Estimates, from a fitted model

# ML-estimated formation enthalpy [eV/atom]; ML-estimated thermal conductivity k [W/mK]
LaCoB2 = -0.46, 9.4
K9BiW3Cl24 = -1.6, 0.66
Ga0.08B0.92 = -0.04, 21.3
Eu2MnH6O8 = -2.0, 2.73
YMoF9 = -3.1, 1.38
La2Au = -0.56, 6.9
Cs3GaN2 = -0.26, 1.14
KGaS2 = -1.3, 2.77
monoclinic V2Fe5 (#12) = -0.07, 16.9
NiAs15 = -0.05, 7.9
TmP = -1.7, 9.8
Mg3Mo3H4O14 = -2.1, 2.48
Sr3N = -0.51, 29.6
Tl5Se3 = -0.32, 0.87
CaHo2 (P63/mmc) = -0.03, 17.4
PtI2 = -0.16, 2.54